Estimated by a model fitted to DFT

ML-predicted HSE06 predicts that the complex formed by Si at the O position and Cl at the O position in sapphire (Al2O3) (remark: shallow levels aren't counted) has a (5+/3+) defect level above the top of the valence band of 1.98 eV.

ML-HSE06 predicts that the complex formed by Nb at the Hf position and Nb at the Hf position in monoclinic HfO2 [P21/c] (remark: shallow levels aren't counted) has a (−/2−) defect level above the top of the valence band of 4.8 eV.

surrogate HSE06 predicts that the complex formed by Na at an interstitial site and Mg at the Si position in 4H-SiC (remark: shallow levels aren't counted) has a (0/−) defect level above the top of the valence band of 0.7 eV.

ML-HSE06 gives the complex formed by Ni at an interstitial site and Mn at the Ga position in hexagonal GaN (remark: shallow levels aren't counted) a (2+/+) defect level above the top of the valence band of 0.52 eV.

surrogate HSE06 gives the complex formed by a N vacancy and Sn at the Al position in wurtzite AlN [P63mc] (remark: shallow levels aren't counted) a (2+/+) defect level above the top of the valence band of 2.93 eV.

ML-predicted HSE06 gives S on Si's site next to vanadium (V, which isn't a vacancy) on Si's site in diamond cubic Si [Fd-3m] (remark: shallow levels aren't counted) a (+/0) defect level above the top of the valence band of 0.95 eV.